Surrogate-model predictions

| Formula | Method | Work of separation [J/m²] |
|---|---|---|
| cubic La (111)/ErMg (110) | ML-estimated r2SCAN+rVV10 | 1.83 |